Machine-learning estimates, not calculations

ML-estimated r2SCAN+rVV10 gives cubic MgAg(110) deposited on cubic LaTe(100) a work of separation per unit area of 1.1 J m⁻². ML-estimated r2SCAN+rVV10 gives B2 YAg(100) deposited on cubic NdSe(100) a work of separation per unit area of 1.36 J m⁻². ML-estimated r2SCAN+rVV10 predicts that Sr(001) on SiC(10−10) (4H structure) (remark: this method failed its lab check) has an interface separation energy of 2.22 J m⁻². ML-estimated r2SCAN+rVV10 gives Pm-3m YAg(110) on P42/mnm IrO2(100) a work of separation per unit area of 4.51 J m⁻². ML-estimated r2SCAN+rVV10 gives cubic Mo3Si(110) deposited on trigonal GeO2(10-11) (remark: this method failed a lab check: work of separation) a work of separation per unit area of 3.13 J m⁻². ML-estimated r2SCAN+rVV10 gives Cu3Au-type PaIr3(100) deposited on cuprite Cu2O(110) (remark: this method failed a lab check: work of separation) a work of separation per unit area of 2.74 J m⁻². ML-estimated r2SCAN+rVV10 predicts that tetragonal TiAl(001) deposited on hexagonal Si3N4(11-20) (remark: this method failed a lab check: work of separation) has a work of separation per unit area of 4.01 J m⁻². ML-estimated r2SCAN+rVV10 predicts that hexagonal NiAs(10-10) deposited on tetragonal Co2B(110) has a work of separation per unit area of 3.43 J m⁻². ML-estimated r2SCAN+rVV10 gives MoSi2-type TaNi2(001) deposited on orthorhombic Zn2SnO4(001) [spinel (100)] (remark: this method failed a lab check: work of separation) a work of separation per unit area of 2.51 J m⁻². ML-estimated r2SCAN+rVV10 predicts that hexagonal Pm(0001) deposited on NaCl-type TbTe(100) has a work of separation per unit area of 1.66 J m⁻². ML-estimated r2SCAN+rVV10 gives NaCl-type NdS(100) deposited on trigonal Nd2O2Se(01-11) (remark: this method failed a lab check: work of separation) a work of separation per unit area of 1.14 J m⁻². ML-estimated r2SCAN+rVV10 predicts that orthorhombic LaFeO3(100) deposited on tetragonal Si3Ge(110) [diamond structure (100)] has a work of separation per unit area of 1.69 J m⁻².